Surrogate-model predictions

monoclinic HfO2 (P21/c), complex of Be occupying one Hf site and the Cu_i defect at nearest-neighbour separation
functional: ML-estimated HSE06
remark: shallow levels aren't counted
0/-1 level, VBM-referenced: 3.13 eV